1. B<sub>2</sub>MgO<sub>6</sub>Zr (R-3, #148): ML-r²SCAN electron effective mass m* 2.8 mₑ
2. ZrTeO4 (P2/m): ML-r²SCAN+U+rVV10 electron effective mass m* 0.79 mₑ
3. La6Hf3Cu6ReO21 (P1): ML-r²SCAN electron effective mass m* 7.5 mₑ
4. ordered Rb<sub>0.5</sub>Na<sub>0.5</sub>BaBr<sub>3</sub> (Cc, #9): ML-r²SCAN+rVV10 electron effective mass m* 0.43 mₑ
5. CdCo<sub>2</sub>F<sub>6</sub> (P-31m, #162): ML-r²SCAN+U electron effective mass m* 0.50 mₑ
6. Cl<sub>6</sub>KMgSc (P2<sub>1</sub>, #4): ML-r²SCAN+rVV10 electron effective mass m* 17.1 mₑ
7. As<sub>2</sub>BaCa<sub>2</sub> (P-3m1, #164): ML-r²SCAN+rVV10 electron effective mass m* 0.66 mₑ
8. ordered Al<sub>2.5</sub>Ga<sub>2.5</sub>BiP<sub>4</sub> (I-4, #82): ML-r²SCAN+rVV10 electron effective mass m* 0.43 mₑ
9. CaCl<sub>7</sub>IrK (I-4m2, #119): ML-r²SCAN+rVV10 electron effective mass m* 8.7 mₑ
10. CsLiZn3O4 (Cm): ML-r²SCAN electron effective mass m* 0.32 mₑ
11. Y6Ga2Ag2Te4O25 (Cm): ML-r²SCAN electron effective mass m* 0.52 mₑ
12. C8H11S3O4 (P4212): ML-r²SCAN+rVV10 electron effective mass m* 11.7 mₑ
13. Br<sub>8</sub>In<sub>3</sub>MnTl<sub>3</sub> (R-3m, #166): ML-r²SCAN+U+rVV10 electron effective mass m* 0.45 mₑ
14. As<sub>4</sub>Cr<sub>3</sub>Na<sub>3</sub>P<sub>2</sub>S<sub>21</sub> (P2<sub>1</sub>/m, #11): ML-r²SCAN electron effective mass m* 6.1 mₑ
15. F<sub>2</sub>RbTl (C2/m, #12): ML-r²SCAN electron effective mass m* 0.64 mₑ
16. AgInLa<sub>2</sub>Te<sub>5</sub> (P-1, #2): ML-r²SCAN electron effective mass m* 0.57 mₑ
17. C<sub>10</sub>H<sub>22</sub>MgO<sub>2</sub> (C2/c, #15): ML-r²SCAN electron effective mass m* 2.02 mₑ
18. C<sub>18</sub>H<sub>10</sub>F<sub>2</sub> (P-1, #2): ML-r²SCAN+rVV10 electron effective mass m* 4.5 mₑ
19. Sr2GaO4 (P21/c): ML-r²SCAN+U electron effective mass m* 0.72 mₑ
20. At<sub>2</sub>Br<sub>2</sub>Ca<sub>2</sub>RaSe (Cc, #9): ML-r²SCAN+rVV10 electron effective mass m* 0.45 mₑ
21. Na<sub>3</sub>O<sub>8</sub>W (Pbcn, #60): ML-r²SCAN electron effective mass m* 18.1 mₑ
22. As<sub>4</sub>P<sub>2</sub>S<sub>3</sub>Sr<sub>12</sub> (I4<sub>1</sub>/amd, #141): ML-r²SCAN+rVV10 electron effective mass m* 0.32 mₑ
23. Be<sub>3</sub>Cu<sub>6</sub>Ge<sub>5</sub>S<sub>20</sub>Si<sub>2</sub> (I-4, #82): ML-r²SCAN electron effective mass m* 0.73 mₑ
24. O<sub>6</sub>PtRhSb (P-31c, #163): ML-r²SCAN electron effective mass m* 1.53 mₑ